Approximate values: calculated results with some random noise added.

Question: For monolayer ZrNCl stacked on monolayer phosphorene, what is the electron barrier from the lower sheet into the upper in approximate r²SCAN+rVV10 with HSE06 band edges? Answer: about -0.70 eV.
In this work, the electron barrier from the lower sheet into the upper for monolayer SiH stacked on monolayer MoSi2N4 at the approximate r²SCAN+rVV10 with HSE06 band edges level is 0.5 eV.
Note on MoSTe on HfSe2 (remark: unreliable, as it has next to no gap): electron barrier from the lower sheet into the upper with approximate r²SCAN+rVV10 with HSE06 band edges is 1.39 eV.
System: monolayer WTeSe stacked on monolayer PtTe2; functional: approximate r²SCAN+rVV10 with HSE06 band edges; electron barrier from the lower sheet into the upper: about -0.38 eV.
With exchange and correlation described by approximate r²SCAN+rVV10 with HSE06 band edges, the electron barrier from the lower sheet into the upper for monolayer MoxW1−xS2 (x = 0.75) stacked on monolayer HfS2 is about 0.59 eV.
Method: approximate r²SCAN+rVV10 with HSE06 band edges; property: electron barrier from the lower sheet into the upper; structure: monolayer LaOCl stacked on monolayer MoSi2N4; value: about 1.39 eV.
The approximate r²SCAN+rVV10 with HSE06 band edges functional places the electron barrier from the lower sheet into the upper for monolayer PtSTe stacked on monolayer HfSSe at about 0.54 eV.
What does approximate r²SCAN+rVV10 with HSE06 band edges give for the electron barrier from the lower sheet into the upper of monolayer WTeSe stacked on monolayer MoS2? about 0.0 eV.
For monolayer ZrSSe stacked on monolayer SnS (remark: unreliable, as it has next to no gap), approximate r²SCAN+rVV10 with HSE06 band edges gives the electron barrier from the lower sheet into the upper as about -1.36 eV.
